Rough figures, taken from calculations and perturbed at random.

The approximate r²SCAN prediction for the ΔE relative to the closest pair (lowest found, q = -2, d = 4.17 Å) of the Al-N pair (Al_Zr–N_O) in ordered Hf₀.₅Zr₀.₅O₂ (#7, atomically ordered alloy) is 0.02 eV.
Approximate r²SCAN ΔE relative to the closest pair (lowest found, q = -1, d = 4.01 Å) for Ga on Ge's site next to Si on Ge's site in diamond-cubic Ge (Fd-3m): about 0.05 eV.
For a system consisting of B on Ge's site next to Sn on Ge's site in zinc-blende SiGe (F-43m, an ordered alloy) (remark: B_Ge–Sn_Ge(-1) can rearrange into a lower defect), the approximate r²SCAN ΔE relative to the closest pair (lowest found, q = -1, d = 5.55 Å) is about 0.32 eV.
If approximate r²SCAN is used for Al on Si's site next to N on Si's site in diamond cubic Si (Fd-3m), the resulting ΔE relative to the closest pair (lowest found, q = 0, d = 4.52 Å) is about 1.24 eV.
According to approximate r²SCAN, the ΔE relative to the closest pair (lowest found, q = 0, d = 4.31 Å) for Hf on In's site next to N on O's site in bixbyite In2O3 (Ia-3) equals about 0.06 eV.
The value we adopt for the approximate r²SCAN ΔE relative to the closest pair (lowest found, q = -4, d = 3.84 Å) of Ba on Hf's site next to C on O's site in monoclinic HfO2 (P21/c) is about -1.31 eV.
[approximate r²SCAN] The ΔE relative to the closest pair (lowest found, q = 0, d = 4.98 Å) for Ca on Hf's site next to a vacancy of O in monoclinic HfO2 (P21/c) is 0.92 eV.
Entry for the N-Y pair (N_O–Y_Hf) in hafnon (hafnium silicate): approximate r²SCAN ΔE relative to the closest pair (lowest found, q = -2, d = 4.04 Å) = about -0.4 eV.
Within the approximate r²SCAN approximation, the ΔE relative to the closest pair (lowest found, q = -2, d = 4.27 Å) for the N-Y pair (N_O–Y_Zr) in m-zirconia takes the value -0.51 eV.
